Calculated results with some random noise added

## ZB GaAs, N replacing an As atom beside substitutional Cu on the Ga sublattice
approximate HSE06 results
transition level above valence band (-1/-2): 0.31 eV

## monoclinic ZrO2 (P21/c), nearest-neighbor pair of Mg at a Zr site and Mg on the Zr site
approximate HSE06 results
-2/-4 thermodynamic level (from VBM): 1.46 eV

## alpha-SnO, Ga_Sn substitution paired with a potassium atom occupying a tin site
approximate HSE06 results
transition level above valence band (0/-2): 0.42 eV

## quartz-type GeO2, complex of the oxygen vacancy and a vacant oxygen site
approximate HSE06 results
transition level above valence band (0/-1): 5.59 eV

## silicon, Pt in place of one Si atom beside Ga replacing a Si atom
approximate HSE06 results
+1/0 thermodynamic level (from VBM): 0.56 eV

## hexagonal La2O3 (P-3m1), F on O's site next to Zr on La's site
approximate HSE06 results
transition level above valence band (+1/0): 5.08 eV

## 4H-SiC, fluorine substituting for carbon next to a P_C substitution
approximate HSE06 results
transition level above valence band (+2/+1): 1.87 eV

## HfZrO4 (Pc), complex of La on the Zr site and Sr in place of one Hf atom, an ordered alloy
approximate HSE06 results
thermodynamic -1/-3 level above the valence band: 1.67 eV

## 2H-WS2, Cl on S's site next to Mo on W's site
approximate HSE06 results
remark: at or just beyond a band edge in HSE06
ε(0/-1) referenced to the valence band edge: 1.57 eV

## cuprite Cu2O, complex of magnesium replacing a copper atom and sodium replacing a copper atom
approximate HSE06 results
remark: the host may rearrange around Mg_Cu–Na_Cu(-1)
thermodynamic charge transition level (+1/-1) from the valence band: 1.54 eV

## β-Ga2O3 (C2/m), C occupying one O site as a nearest neighbour of the Ga interstitial
approximate HSE06 results
remark: C_O–Ga_i(+7) may not be converged; C_O–Ga_i(+6) may not be converged
+7/+6 level, VBM-referenced: 1.24 eV

## cubic CaF2, 1NN complex of an extra F atom between lattice sites with an interstitial F atom
approximate HSE06 results
location of ε(+1/0) above the valence band edge: 0.73 eV

## MgO (Fm-3m), Ga on Mg's site
approximate HSE06 results
transition level for +1/-1 relative to the VBM: 6.07 eV

## beta-Si3N4 (P63/m), O_N substitutional defect with the C-on-N substitution as its nearest neighbour
approximate HSE06 results
ε(+1/0) − E_V: 1.41 eV

## zircon, ZrSiO4, Y replacing a Zr atom
approximate HSE06 results
thermodynamic 0/-1 level above the valence band: 0.36 eV

## sapphire (Al2O3), one Ca atom in place of a host Al atom immediately neighbouring a single Ca atom replacing Al
approximate HSE06 results
position of the 0/-1 level above the VBM: 1.51 eV

## bixbyite In2O3 (Ia-3), Ga_In-V_In pair
approximate HSE06 results
remark: Ga_In–v_In(+2) can rearrange into a lower defect; the host may rearrange around Ga_In–v_In(+2); the host may rearrange around Ga_In–v_In(+1)
transition level above valence band (+2/+1): 0.32 eV

## germanium, S on Ge's site next to interstitial O
approximate HSE06 results
+2/+1 level relative to the VBM: -0.08 eV

## wurtzite AlN, Zn_Al substitutional defect next to a vacancy left by a missing N atom
approximate HSE06 results
ε(+2/+1) above the valence band maximum: 1.32 eV

## zinc-blende SiGe, complex of one Sb atom in place of a host Si atom and substitutional P on the Si site at nearest-neighbour separation, an ordered alloy
approximate HSE06 results
remark: at or just beyond a band edge in HSE06
ε(+1/0) above the valence band maximum: 0.5 eV

## monoclinic HfO2, nearest-neighbor pair of interstitial Li and a Hf vacancy
approximate HSE06 results
remark: the host may rearrange around v_Hf–Li_i(+1)
transition level above valence band (+1/-1): 1.65 eV

## rutile SnO2 (P42/mnm), aluminum replacing a tin atom next to an oxygen vacancy
approximate HSE06 results
remark: at or just beyond a band edge in HSE06
location of ε(+1/0) above the valence band edge: 2.94 eV

## h-BN, N on B's site next to interstitial H
approximate HSE06 results
remark: some electrons of N_B–H_i(-3) may be the host's own; N_B–H_i(-3) may not be converged
location of ε(-2/-3) above the valence band edge: 4.82 eV

## α-quartz SiO2, N in place of one O atom beside Ge at a Si site
approximate HSE06 results
transition level above valence band (0/-1): 3.18 eV

## wurtzite GaN, C substituting for Ga next to substitutional P on the N sublattice
approximate HSE06 results
remark: C_Ga–P_N(+1) can rearrange into a lower defect; C_Ga–P_N can rearrange into a lower defect; at or just beyond a band edge in HSE06
E(+1/0) − E_VBM: 2.85 eV

## zinc-blende GaP, substitutional N on the P site immediately neighbouring O substituting for P
approximate HSE06 results
E(0/-1) − E_VBM: 1.55 eV

## bulk 2H-WSe2, Cl on Se's site
approximate HSE06 results
(+1/0) level measured from the valence band maximum: 0.9 eV

## cubic Sc2O3 (Ia-3), substitutional F on the O sublattice beside a F atom occupying an O site
approximate HSE06 results
-1/-2 ionization level above the VBM: 6.35 eV

## rhombohedral LaAlO3 (R-3c), Sr_La-V_La pair
approximate HSE06 results
remark: Sr_La–v_La(+1) has rearranged away from the named sites; the host may rearrange around Sr_La–v_La(+1); a lower state of Sr_La–v_La(+1) may be missing; Sr_La–v_La(0) has rearranged away from the named sites; the host may rearrange around Sr_La–v_La(0)
+1/0 ionization level above the VBM: 0.73 eV

## diamond, N_C-O_C pair
approximate HSE06 results
ε(0/-1) − E_V: 4.43 eV

## wurtzite ZnO (P63mc), Li_Zn-S_O pair
approximate HSE06 results
remark: Li_Zn–S_O(+3) has rearranged away from the named sites; Li_Zn–S_O(+3) may not be converged
+3/+1 level relative to the VBM: 0.84 eV

## zircon-type HfSiO4, Si_Hf-Si_Hf complex
approximate HSE06 results
remark: Si_Hf–Si_Hf(+4) may not be converged
ε(+4/+3) above the valence band maximum: 0.09 eV